# Approximate values from a learned model for known or invented materials (not simulated directly)

When Zr8Mn3Cu13Ge6Mo2 (Cmcm, #63) is calculated with ML-r2SCAN meta-GGA, the G is 77 GPa.

When the (041) surface plane of V2Co5Au (Pbam, #55) is calculated with ML-r2SCAN meta-GGA, the surface energy σ is 2.19 J/m².

We ran ML-r2SCAN+rVV10 with HSE06 band edges on R-3c Ga2O3(01-12) on P-3m1 HfS2(0001) and found that its barrier height for holes going from Ga2O3 to HfS2 is -0.92 eV.

We ran ML-r2SCAN+rVV10 on Mg(0001)/B-terminated ZrB2(0001) (remark: this method failed a lab check) and found that its work of separation (WoS) is 3.85 J/m².

We ran ML-r2SCAN meta-GGA on Ge2ZrSiO6 (P4mm, #99) and found that its high-frequency dielectric constant is 4.41.

We ran ML-r2SCAN+rVV10 on Na2La2NpAlSnSe9 (P-1, #2) and found that its estimated VBM–CBM gap is 0.76 eV.

When Sc2S3 (R-3m) is calculated with ML-r2SCAN meta-GGA, the average electron effective mass is 0.85 m_e.

We ran ML-r2SCAN+rVV10 with HSE06 band edges on monolayer SnSe2 on V(110) (remark: this method failed a lab check) and found that its n-type Schottky barrier height is 0.58 eV.